Q: What does ML-r2SCAN give for crystalline IrTa on amorphous HfSiO4 with 7 O/nm² between them (remark: a learned potential made the glass; this method failed a lab check)?
A: The effective work function is 5.2 eV.

Task: estimate the ML-r2SCAN result for IrTa on amorphous HfSiO4 (remark: a learned potential made the glass; this method failed a lab check).
Answer: effective work function 4.3 eV

Q: What does ML-r2SCAN give for a crystalline Ta3Lu gate on HfO2 (remark: a learned potential made the glass; this method failed a lab check)?
A: The effective work function is 3.6 eV.

Task: estimate the ML-r2SCAN result for a crystalline Ni3W gate on Al2O3, with 2 O/nm² at the interface (remark: a learned potential made the glass; this method failed a lab check).
Answer: effective work function 4.7 eV

Q: What does ML-r2SCAN give for a crystalline Cu3Pd gate on ZrO2 (remark: a learned potential made the glass; this method failed a lab check)?
A: The effective work function is 4.5 eV.

Q: What does ML-r2SCAN give for a crystalline YNb gate on SiO2 (remark: a learned potential made the glass; this method failed a lab check)?
A: The effective work function is 3.2 eV.

Q: What does ML-r2SCAN give for a Ru3Mg gate on ZrO2 (remark: a learned potential made the glass; this method failed a lab check)?
A: The effective work function is 3.8 eV.

Q: What does ML-r2SCAN give for a crystalline Mo3Mg gate on HfSiO4 (remark: a learned potential made the glass; this method failed a lab check)?
A: The effective work function is 4.1 eV.

Task: estimate the ML-r2SCAN result for LaPt on amorphous Al2O3 with 7 O/nm² between them (remark: a learned potential made the glass; this method failed a lab check).
Answer: effective work function 3.8 eV

Task: estimate the ML-r2SCAN result for a PtRh gate on SiO2 (remark: a learned potential made the glass; this method failed a lab check).
Answer: effective work function 4.9 eV

Task: estimate the ML-r2SCAN result for a crystalline Mo3WC4 gate on Al2O3 (remark: a learned potential made the glass; this method failed a lab check).
Answer: effective work function 4.2 eV

Q: What does ML-r2SCAN give for a W3Ba gate on SiO2 (remark: a learned potential made the glass; this method failed a lab check)?
A: The effective work function is 2.9 eV.